## ordered Ga0.5Al1.5O3 (space group P-1, No. 2), magnesium substituting for gallium
ML-r²SCAN with HSE06 band edges results
remark: further charges may be stable
charge-state transition level (0/−1) referenced to the VBM: 1.7 eV

## strontium magnesium molybdate (space group I4/m, No. 87), holmium substituting for molybdenum
ML-r²SCAN with HSE06 band edges results
remark: further charges may be stable; 4f levels left out
charge-state transition level (0/−1) referenced to the VBM: 1.0 eV

## rhodium trifluoride (space group R-3c, No. 167), hydrogen at an interstitial site
ML-HSE06 hybrid DFT results
remark: further charges may be stable
charge-state transition level (0/−1) referenced to the VBM: 2.8 eV

## garnet-type Ca3Zn3Te2O12, nitrogen substituting for oxygen
ML-DD-RSH-CAM results
remark: further charges may be stable
charge-state transition level (0/−1) referenced to the VBM: 4.1 eV

## MoS2 (space group P63/mmc), Ta on Mo's site
ML-HSE06 hybrid DFT results
remark: further charges may be stable
charge-state transition level (0/−1) referenced to the VBM: 0.1 eV

## antimony thiophosphate (space group P-1, No. 2), tellurium substituting for antimony
ML-r²SCAN+rVV10 with HSE06 band edges results
remark: further charges may be stable
charge-state transition level (0/−1) referenced to the VBM: 1.3 eV

## Ba2Ge5N8 (space group Pmn21, No. 31), phosphorus substituting for nitrogen
ML-r²SCAN with HSE06 band edges results
remark: further charges may be stable
charge-state transition level (0/−1) referenced to the VBM: 3.1 eV

## YAM (space group P21/c, No. 14), missing oxygen atom
ML-DD-RSH-CAM results
remark: further charges may be stable
charge-state transition level (0/−1) referenced to the VBM: 6.8 eV

## LaAl2SiN4 (space group C2, No. 5), aluminum-on-silicon antisite
ML-DD-RSH-CAM results
remark: further charges may be stable
charge-state transition level (0/−1) referenced to the VBM: 0.5 eV

## MgMoO4 (space group P-1), Hf on Mo's site
ML-DD-RSH-CAM results
remark: further charges may be stable
charge-state transition level (0/−1) referenced to the VBM: 4.1 eV

## orthorhombic silver indium selenide, selenium-on-indium antisite
ML-HSE06 hybrid DFT results
remark: further charges may be stable
charge-state transition level (0/−1) referenced to the VBM: 0.7 eV

## LuSc7Al4O18 (space group C2, No. 5), magnesium substituting for aluminum
ML-HSE06 hybrid DFT results
remark: further charges may be stable
charge-state transition level (0/−1) referenced to the VBM: 0.6 eV

## Cu2CdIn2O5 (space group Cm, No. 8), nitrogen substituting for oxygen
ML-r²SCAN with HSE06 band edges results
remark: further charges may be stable
charge-state transition level (0/−1) referenced to the VBM: 0.5 eV

## Zn2ZrS4 (space group P4322, No. 95), gold substituting for zinc
ML-r²SCAN with HSE06 band edges results
remark: further charges may be stable
charge-state transition level (0/−1) referenced to the VBM: 0.7 eV

## polar orthorhombic hafnium oxide (space group Pca21, No. 29), silicon substituting for hafnium
ML-DD-RSH-CAM results
remark: further charges may be stable
charge-state transition level (0/−1) referenced to the VBM: 5.7 eV

## NaBi4F13 (space group I-4, No. 82), tin substituting for bismuth
ML-r²SCAN with HSE06 band edges results
remark: further charges may be stable
charge-state transition level (0/−1) referenced to the VBM: 3.3 eV

## molybdenum dioxide (space group P63/mmc, No. 194), interstitial molybdenum
ML-HSE06 hybrid DFT results
remark: further charges may be stable
charge-state transition level (0/−1) referenced to the VBM: 1.7 eV

## CdGa4As4Se (space group R3m), Mg on Ga's site
ML-r²SCAN with HSE06 band edges results
remark: further charges may be stable
charge-state transition level (0/−1) referenced to the VBM: 0.0 eV

## Zn2AlCr3S8 (space group R-3m), Rh on Cr's site
ML-HSE06 hybrid DFT results
remark: further charges may be stable
charge-state transition level (0/−1) referenced to the VBM: 1.8 eV

## GaAl2P3 (space group Cc), Zn on Ga's site
ML-r²SCAN with HSE06 band edges results
remark: further charges may be stable
charge-state transition level (0/−1) referenced to the VBM: 0.1 eV

## Ba12Zr3CrMoSe22 (space group C2/c, No. 15), missing selenium atom
ML-r²SCAN+rVV10 with HSE06 band edges results
remark: further charges may be stable
charge-state transition level (0/−1) referenced to the VBM: 1.4 eV

## BaGa2Ge2O8 (space group P21/c, No. 14), magnesium substituting for gallium
ML-r²SCAN with HSE06 band edges results
remark: further charges may be stable
charge-state transition level (0/−1) referenced to the VBM: 2.0 eV

## SrMgB2O5 (space group P21/c, No. 14), nitrogen substituting for oxygen
ML-r²SCAN with HSE06 band edges results
remark: further charges may be stable
charge-state transition level (0/−1) referenced to the VBM: 2.5 eV

## AGGS (space group I-4, No. 82), chromium substituting for germanium
ML-r²SCAN with HSE06 band edges results
remark: further charges may be stable
charge-state transition level (0/−1) referenced to the VBM: 1.8 eV